Output of a DFT surrogate for known or invented materials

With ML-DFT (r2SCAN), we obtain for the neutral V_{La} defect in La2Ni3Ge (space group P-6m2, No. 187) (La-rich) an E_f (unrelaxed) of 3.73 eV. Calculations on the neutral V_{P} defect in TiNiP (space group Pnma, No. 62) (P-rich) with ML-DFT (r2SCAN) yield an E_f (unrelaxed) of 3.84 eV. With ML-r2SCAN+rVV10, we obtain for the neutral V_{Tl} defect in Tl2Se2 (space group P63/mmc, No. 194) (Tl-rich) an E_f (unrelaxed) of 1.82 eV. With ML-DFT (r2SCAN), we obtain for the neutral V_{Zr} defect in LiZr3C4 (space group Cmmm, No. 65) (Zr-rich) an E_f (unrelaxed) of 9.2 eV.